These calculated values have been blurred a little, so none is exact.

Estimated (+1/0) donor level above the valence band for a pair made of a Sc-for-Hf substitution and a La-for-Hf substitution in HfZrO₄ (No. 7, compositionally ordered alloy) (remark: the host may rearrange around La_Hf–Sc_Hf(+1); the host may rearrange around La_Hf–Sc_Hf(0)) (approximate r²SCAN): 0.13 eV.
For the lowest energy found relative to the nearest-neighbour configuration for defects 4.37 Å apart in charge state 0 of a pair made of a S-for-N substitution and a Be-for-Al substitution in wurtzite AlN, approximate r²SCAN yields 1.14 eV.
Applied to the Al₀.₉₃₇₅Ga₀.₀₆₂₅As₀.₃₇₅Sb₀.₆₂₅/AlₓGa₁₋ₓSb (x = 0.625) interface on a (001) In₀.₉₃₇₅Al₀.₀₆₂₅As substrate, approximate HSE06+SOC gives the CBO (Al₀.₆₂₅Ga₀.₃₇₅Sb relative to Al₀.₉₃₇₅Ga₀.₀₆₂₅As₀.₃₇₅Sb₀.₆₂₅) as -0.13 eV.
Here the VBO (GaAs₀.₁₈₇₅Sb₀.₈₁₂₅ relative to In₀.₆₈₇₅Al₀.₃₁₂₅As) for the GaAs₁₋ₓSbₓ (x = 0.8125)/InₓAl₁₋ₓAs (x = 0.6875) interface on a (001) GaSb substrate is given by approximate HSE06+SOC as 0.30 eV.
Note that the approximate HSE06 impurity segregation energy (interface minus bulk In₀.₅Ga₀.₅P) for the In₀.₅Al₀.₅P/In₀.₅Ga₀.₅P(001) heterojunction with an interfacial H interstitial (1.55×10¹⁴/cm²) is 0.05 eV.
The predicted (0/-1) acceptor level above the valence band for a pair made of a Si-for-Al substitution and a C-for-Al substitution in α-Al₂O₃ (No. 167), using approximate HSE06, is about 5.78 eV.
The table lists the approximate r²SCAN highest saddle-point energy for solute jumps for diffusion of Cu-site Al via Cu vacancies in fcc Cu (No. 225) as 0.45 eV.
Evaluating the GB segregation energy E_seg per defect for a Σ3(111) GB in W with S segregated to the small-volume substitutional site with approximate r²SCAN (VASP, on a learned potential's structure, coarse mesh) gives -3.23 eV.
For the hole barrier height of a NbRh contact on CdZnTe₂(110) (remark: this method failed its lab check), approximate r²SCAN with HSE06 band edges yields 0.47 eV.
The approximate r²SCAN (VASP, cutoff ev: 450, mesh ang: 32) functional places the GB segregation energy E_seg per defect for a Σ11(113) grain boundary in Co with H in hole 1 at -0.12 eV.
The approximate r²SCAN data give the complex binding energy (positive = bound) for F_S[-1] + O_S[0] ⇌ (F_S–O_S)[-1] for a pair made of an O-for-S substitution and a F-for-S substitution in 2H-MoS₂ (No. 194) as about 0.32 eV.
For the impurity segregation energy (interface minus bulk Si₀.₂₅Ge₀.₇₅) for B substituting for Ge or Si at the interface of Ge grown on Si₀.₂₅Ge₀.₇₅(001) (0.79×10¹⁴/cm²) (remark: the alloy is an ordered stand-in), the approximate r²SCAN value is about -0.06 eV.
For an interstitial H atom in ZnTe (No. 216), the approximate HSE06 (+1/-1) transition level above the valence band is about 1.0 eV.
With exchange and correlation described by approximate HSE06, the (+7/+6) transition level above the valence band for a pair made of a W-for-In substitution and a C-for-O substitution in bixbyite In₂O₃ (No. 206) (remark: C_O–W_In(+7) has rearranged away from the named sites; the host may rearrange around C_O–W_In(+7); C_O–W_In(+7) may not be converged; C_O–W_In(+6) has rearranged away from the named sites; the host may rearrange around C_O–W_In(+6); C_O–W_In(+6) may not be converged; a level of C_O–W_In may be missing) is about 1.4 eV.
For a pair made of a Na-for-Cu substitution and a N-for-O substitution in Cu₂O (No. 224), the approximate r²SCAN lowest energy found relative to the nearest-neighbour configuration for defects 3.52 Å apart in charge state -1 is -1.08 eV.
[approximate r²SCAN] The impurity segregation energy (interface minus bulk GaAs) for Al in place of Ga or In at the interface of In0.25Ga0.75As on GaAs(001) (1.56×10¹⁴ per cm²) is about -0.02 eV.
Next is the AlAs₁₋ₓSbₓ (x = 0.6875)/AlₓGa₁₋ₓSb (x = 0.8125) interface on a (110) GaSb substrate, where approximate HSE06+SOC puts the CBO (Al₀.₈₁₂₅Ga₀.₁₈₇₅Sb relative to AlAs₀.₃₁₂₅Sb₀.₆₈₇₅) at about 0.20 eV.
Based on approximate r²SCAN+rVV10 with HSE06 band edges, the VBO (PtO₂ relative to Bi₂Te₂Se) for Bi2Te2Se on PtO2 (remark: this method failed a lab check: barrier for holes) is estimated at about -1.80 eV.
